formula; space group; method; modulus of elasticity in shear [GPa]
RaPdTi3; I4mm; ML-r2SCAN; 20.8